Output of a DFT surrogate for materials that may not exist

| compound | space group | case | method | remark | result |
|---|---|---|---|---|---|
| SeF₆ | C2/m | V_F | ML-DD-RSH-CAM | further charges may be stable | transition level below conduction band (0/-1) 3.11 eV |
| BaZnCaF₆ | P6₃/m | T/K = 300 | ML-r2SCAN+U | - | heat capacity weighted anharmonic linewidth percent of frequency 6.14 |